Output of a DFT surrogate for real and hypothetical materials (not first-principles results).

crystal	symmetry	functional	ε_2^inter(0.5 eV)
Li9Al3In2Co intermetallic	P4/mbm	ML-r2SCAN meta-GGA	72